Machine-learning estimates, not calculations

{"compound": "alpha-Al2O3", "space_group": "R-3c", "system": "lanthanum-lithium pair (La_Al–Li_i)", "method": "estimated HSE06", "remark": "shallow levels aren't counted", "transition level above valence band (+1/-1) [eV]": 7.39}